Machine-learning estimates for possibly hypothetical materials

Crystal  Theory  Remark  Electron barrier height [eV]
PtIn2/c-BN(110)  ML-r2SCAN with HSE06 band edges  this method failed a lab check  2.2
HfB2/Si(111)  ML-r2SCAN with HSE06 band edges  this method failed a lab check  0.5
Ti3Au on β-Ga2O3(001)  ML-r2SCAN with HSE06 band edges  this method failed a lab check  -0.1
RuO2/InAlP2(110)  ML-r2SCAN with HSE06 band edges  this method failed a lab check  1.5
YGa2/Ga2AsSb(001)  ML-r2SCAN with HSE06 band edges  this method failed a lab check  -0.1
TiPt8 on β-Ga2O3(001)  ML-r2SCAN with HSE06 band edges  this method failed a lab check  0.7
Y/AlN(0001)  ML-r2SCAN with HSE06 band edges  this method failed a lab check  2.1
TaNi2Ga/GaN(000-1)  ML-r2SCAN with HSE06 band edges  this method failed a lab check  1.0
Mo3P on In2AsP(001)  ML-r2SCAN with HSE06 band edges  this method failed a lab check  0.0
ScIr/AlGaSb2(110)  ML-r2SCAN with HSE06 band edges  this method failed a lab check  0.4
Mg2Au on AlN(0001)  ML-r2SCAN with HSE06 band edges  this method failed a lab check  2.5
LaPd3/GaN(0001)  ML-r2SCAN with HSE06 band edges  this method failed a lab check  1.0
TiZn2 on AlN(10-10)  ML-r2SCAN with HSE06 band edges  this method failed a lab check  2.5
Sb/AlGaN2(0001)  ML-r2SCAN with HSE06 band edges  this method failed a lab check  1.3
Ti2Ga/Si(111), with interfacial Zr  ML-r2SCAN with HSE06 band edges  this method failed a lab check  0.3
CoGa/Ge(111)  ML-r2SCAN with HSE06 band edges  this method failed a lab check  0.6
Hf2Ga3 on ZnO(000-1)  ML-r2SCAN with HSE06 band edges  this method failed a lab check  0.1
MgIn/H-terminated diamond(111)  ML-r2SCAN with HSE06 band edges  this method failed a lab check  4.8
TaPd3/Si(001), with interfacial Pt  ML-r2SCAN with HSE06 band edges  this method failed a lab check  0.7
PdTe/SiGe(110)  ML-r2SCAN with HSE06 band edges  this method failed a lab check  0.8
Pt7Cu/CdZnTe2(110)  ML-r2SCAN with HSE06 band edges  this method failed a lab check  0.6
TiC on Si(111), with segregated La  ML-r2SCAN with HSE06 band edges  this method failed a lab check  0.3
Ag3Sn/Si(110)  ML-r2SCAN with HSE06 band edges  this method failed a lab check  0.7
TaNi3/GaN(0001)  ML-r2SCAN with HSE06 band edges  this method failed a lab check  0.9
Fe3Pt/GaN(0001)  ML-r2SCAN with HSE06 band edges  this method failed a lab check  1.3
Rh2P/AlGaN2(000-1)  ML-r2SCAN with HSE06 band edges  this method failed a lab check  2.3
Nb6C5/4H-SiC(0001)  ML-r2SCAN with HSE06 band edges  this method failed a lab check  0.5
NiGa/c-BN(001)  ML-r2SCAN with HSE06 band edges  this method failed a lab check  3.2
Rh2Sn/InAs(110)  ML-r2SCAN with HSE06 band edges  this method failed a lab check  -0.4
Nb3Pt/AlGaN2(10-10)  ML-r2SCAN with HSE06 band edges  this method failed a lab check  1.8
Rh on 4H-SiC(0001)  ML-r2SCAN with HSE06 band edges  this method failed a lab check  1.9
Nb3Sb/SiGe(110)  ML-r2SCAN with HSE06 band edges  this method failed a lab check  0.6